Surrogate-model predictions

When the Cd_Hf-Oᵢ complex in HfO₂ (hafnium dioxide) (space group Pca2₁, orthorhombic) is calculated with ML-HSE06 (remark: shallow levels aren't counted), the ε(2-/4-) − E_v is 2.64 eV.